Wherever a method is named below, the value is a machine-learned estimate of what it would give, not a calculation or measurement. Some random noise has been added.

In this work, the segregation energy (minimum dopant energy over interface sites minus its energy within the semiconductor) for Na at an interstitial site at the interface that Ge(110) forms with RhTe2 (relaxed from COD 1538719) (remark: an idealized interface) at the ML-r2SCAN level is -1.4 eV.
The ML-HSE06 prediction for the binding energy (cost of moving the two defects far apart, all species neutral) of an extra Nb atom between lattice sites as a nearest neighbour of N at an interstitial site in zinc-blende ZnS is 5.7 eV.
Question: For Sc2O3(110) (bixbyite structure) coated with Ba(110), with 1.0e15 atoms/cm² of F at the boundary (remark: not checked against measurements), what is the impurity-modified work of separation in ML-r2SCAN? Answer: 1.3 J/m2.
With ML-r2SCAN, the work of separation for Al(111) in contact with SnO2(110) (rutile structure) across an interface containing C impurities at 8.2e14 cm⁻² (remark: not checked against measurements) is about 0.9 J/m².
The short answer is that the ML-HSE06 binding energy (energy released when two neutral defects form a neutral pair) for As occupying one O site paired with Sb substituting for O at nearest-neighbour distance in ZnO is about 0.96 eV.
The minimum segregation energy (interface minus semiconductor interior, at the most favourable site) for a single C interstitial at an interface site in the LaSi2/Ge(001) stack (remark: an idealized interface), according to ML-r2SCAN, is -2.4 eV.
ML-HSE06 | the 1NN complex of an extra Pt atom between lattice sites with Ta at an interstitial site in α-Al2O3 | neutral complex binding energy | 3.28 eV
For the relaxed work of adhesion for the NiAl(110)/rock salt-type NbN(001) junction incorporating C at an areal density of 10.3 nm^-2 (remark: not checked against measurements), the ML-r2SCAN value is about 1.8 J/m².
